Machine-learning estimates, not calculations

ML-r2SCAN+rVV10 gives the Pd₁₃Te₃(111)/NbB₂(0001) interface a work of separation of 4.43 J/m².
ML-r2SCAN+rVV10 predicts that P63/mmc Tc(10-11) on Fm-3m Cu(100) has a work of separation of 4.28 J/m².
ML-r2SCAN+rVV10 gives the NaF(100)/Cu₂CdSiS₄(110) interface a work of separation of 0.29 J/m².
ML-r2SCAN+rVV10 gives the In(001)/Ni(100) interface a work of separation of 2.8 J/m².
ML-r2SCAN+rVV10 gives the Mg₂NF(001)/CoO(100) interface a work of separation of 2.35 J/m².
ML-r2SCAN+rVV10 gives Cmcm NbB(001) on R-3c LaAlO3(10-14) (remark: this method failed a lab check: work of separation) a work of separation of 1.59 J/m².
ML-r2SCAN+rVV10 predicts that the NiSi(111)/CsAuCl₃(112) interface (remark: this method failed a lab check: work of separation) has a work of separation of 1.66 J/m².
ML-r2SCAN+rVV10 predicts that the AlB₂(10-11)/HoHg(111) interface has a work of separation of 2.37 J/m².
ML-r2SCAN+rVV10 predicts that the AlP(100)/YN(100) interface has a work of separation of 1.54 J/m².
ML-r2SCAN+rVV10 predicts that the tetragonal YSi₂(001)/HfTe₃(001) interface has a work of separation of 0.57 J/m².
ML-r2SCAN+rVV10 gives Pm-3m MgAu(110) on Fm-3m PrH2(110) a work of separation of 1.3 J/m².
ML-r2SCAN+rVV10 gives the Ge(100)/SrTiN₂(001) interface a work of separation of 1.71 J/m².
ML-r2SCAN+rVV10 gives the MgCl₂(0001)/ε-GaSe(0001) interface a work of separation of 0.23 J/m².
ML-r2SCAN+rVV10 gives Pm-3m MgAu(111) on Pnma TiB(101) a work of separation of 3.23 J/m².
ML-r2SCAN+rVV10 gives the ThN(111)/TeO₃(0001) interface (remark: this method failed a lab check: work of separation) a work of separation of 10.24 J/m².
ML-r2SCAN+rVV10 gives the PdCoO₂(01-12)/ZnGeP₂(101) interface (remark: this method failed a lab check: work of separation) a work of separation of 1.32 J/m².
ML-r2SCAN+rVV10 predicts that the Mo₃Te₄(10-11)/Pt(111) interface has a work of separation of 1.82 J/m².
ML-r2SCAN+rVV10 predicts that Pnma Ru4Si3(001) on Pnma LaBO3(100) (remark: this method failed a lab check: work of separation) has a work of separation of 1.31 J/m².
ML-r2SCAN+rVV10 predicts that the SrNbO₃(010)/Cu₂CdSnS₄(001) interface (remark: this method failed a lab check: work of separation) has a work of separation of 1.76 J/m².
ML-r2SCAN+rVV10 gives the CaSnF₆(01-12)/SrCaSn(001) interface a work of separation of 1.78 J/m².
ML-r2SCAN+rVV10 predicts that the Ti₈C₅(0001)/TbTe(100) interface has a work of separation of 2.11 J/m².
ML-r2SCAN+rVV10 predicts that Cmc21 Ge2ON2(110) on P2/c Lu2WO6(100) has a work of separation of 1.63 J/m².
ML-r2SCAN+rVV10 predicts that Pm-3m VRh3(110) on Fm-3m Cu(111) has a work of separation of 3.57 J/m².
ML-r2SCAN+rVV10 gives the cubic TaN(100)/ZrCoBi(100) interface (remark: this method failed a lab check: work of separation) a work of separation of 2.3 J/m².